rhombohedral Sr7B10O2 (R-3m) by ML-DFT-r2SCAN => shear modulus 48.1 GPa
tetragonal holmium digermanate by ML-DFT-PBEsol => shear modulus 61 GPa